Neural-network predictions (not first-principles results)

ML-r2SCAN gives PtTaGe [No. 148] an interband ε2 at 1.5 eV of 23.8.

ML-r2SCAN predicts that InHf₅B₂ [No. 140] has an interband ε2 at 1.5 eV of 22.3.

ML-r2SCAN gives In₂Au₃Si [No. 63] an interband ε2 at 1.5 eV of 32.7.

ML-r2SCAN+rVV10 gives Rh₄Ba₂₀NO₃ [No. 123] an interband ε2 at 1.5 eV of 10.4.

ML-r2SCAN gives AuPd₃Rh₄ [No. 123] an interband ε2 at 1.5 eV of 33.2.

ML-r2SCAN predicts that Rh3Sb4 [I4/m] has an interband ε2 at 1.5 eV of 22.3.

ML-r2SCAN gives Rh5CuZn6 [P-6] an interband ε2 at 1.5 eV of 20.1.

ML-r2SCAN predicts that Ta3Nb2ZnSn2 [Pmm2] has an interband ε2 at 1.5 eV of 26.1.

ML-r2SCAN predicts that Cr4Zn3Ga2 [C2/m] has an interband ε2 at 1.5 eV of 25.7.

ML-r2SCAN gives TlSn₃ [No. 225] an interband ε2 at 1.5 eV of 30.7.

ML-r2SCAN+rVV10 predicts that Ta7Se2S [P4/nmm] has an interband ε2 at 1.5 eV of 26.3.

ML-r2SCAN predicts that ordered AgIn₀.₅Al₀.₅ [No. 166] has an interband ε2 at 1.5 eV of 29.7.